# Output of a DFT surrogate for materials that may not exist (not first-principles results)

formula	space group	system	method	remark	result
PtAl2/3C-SiC(110)	-	-	ML-r²SCAN with HSE06 band edges	this method failed a lab check	electron barrier 0.86 eV
HfTa2TiFeCoMo2	F-43m	-	ML-DFT (r2SCAN)	-	plasma frequency 3.64 eV
WOS	P-3m1	S–O exchange defect, charge: 0	ML-r²SCAN+rVV10	-	energy to exchange two nearby atoms 1.31 eV
BiGaTlLiF10	P-1	-	ML-DFT (r2SCAN)	-	electronic permittivity by r2SCAN 2.69
CaY2O4	Pnma	-	ML-hybrid DFT (HSE06)	without LO-TO splitting	highest zone-center phonon frequency 655 cm⁻¹
V2Sc2MgO8	C2	-	ML-PBEsol+U	-	electronic permittivity 4.93
C7H7NS4W	P-1	temperature: 300	ML-DFT (r2SCAN)	-	mean lattice thermal conductivity with one isotope of each element at 300 K by the Boltzmann equation in r2SCAN 1.49 W/(m K)
GaCuSr2(11-20) surface	R3m	-	ML-DFT (r2SCAN)	-	work function 2.77 eV